compound, space group, case, theory, remark, transition level ε(0/+) measured from the VBM [eV]
monoclinic CdC₄O₂H₄Cl₂, "C2/m, monoclinic", Cl vacancy, ML-DD-RSH-CAM, further charges may be stable, 4.52
orthorhombic Ba₅Sb₄, "Cmce, orthorhombic", interstitial H, ML-r²SCAN+rVV10 with HSE06 band edges, further charges may be stable, 0.32